amorphous Al46Hf22Ti21Mg11 oxide / ML-r²SCAN+rVV10 (remark: a learned potential made the glass) / Young's modulus 143 GPa
amorphous Si79La15B6 oxynitride with 25% N / ML-r²SCAN+rVV10 (remark: a learned potential made the glass) / Young's modulus 92 GPa